Estimates, from a fitted model

For each compound: ML-estimated enthalpy of formation from the elements [eV/atom]; ML-estimated highest phonon frequency ω_max [cm-1]; ML-estimated mean atomic volume [Å³ per atom]
In2GeI2 [R-3m], -0.37, 198, 34
Al21Ni8, -0.43, 402, 14.3
Ag$_2$As$_2$OTi$_2$, -0.97, 494, 16.4
Tm$_{0.9312}$Lu$_{0.0288}$Te, -1.57, 156, 28
SbBrO, -1.13, 554, 23
Y$_3$Cr$_{10}$, 0.08, 294, 15.9
Ir$_3$Gd, -0.56, 230, 17.3
MgO2, -2.08, 889, 9.5
GaZr$_3$, -0.41, 229, 21
Sb3P4, -0.03, 357, 23
Cd7P6CO24, -2.13, 1395, 12.3
MgAs, -0.59, 302, 22
BeP$_2$, -0.44, 659, 16.0
ScAgCs$_2$F$_6$, -3.19, 513, 18.2
Tm$_2$As, -1.19, 194, 24
Zn$_2$SeO$_5$, -1.36, 947, 12.9
Cs$_3$Sb$_2$Br$_{2.4}$I$_{6.6}$, -1.06, 178, 44
Rb$_2$Ge$_2$O$_5$, -2.04, 914, 17.8
TiErI$_3$O$_{11}$, -1.43, 859, 14.3
Ce$_6$CoSi$_6$Ru$_3$, -0.80, 368, 21
LiFeSe2 [Fm-3m], -0.77, 323, 21
ZnSi2, 0.00, 412, 18.1
Tl$_7$Ga$_{21}$Ti$_6$, -0.23, 247, 18.7
GeYb, -0.81, 192, 23
Fe$_{0.97}$Mn$_{0.03}$N$_{0.91}$, -0.22, 618, 9.9
Fe$_3$Rb$_2$Si$_3$GeF$_{24}$, -3.03, 835, 13.8
cubic ZrRb$_2$I$_6$ [Fm$\bar{3}$m, No. 225], -1.41, 190, 43
GdMg0.75Co0.25O2.968, -3.15, 670, 11.4
Fe$_2$Gd$_2$Na$_6$Ba$_3$O$_{12}$, -2.45, 614, 15.0
Zr$_{0.6566}$Nb$_{0.0134}$Se$_2$, -1.31, 299, 24
ZnH$_8$Se$_4$F$_2$, -0.64, 2667, 14.9
tetragonal VO$_7$ [I4/mmm, No. 139], -0.85, 1294, 14.3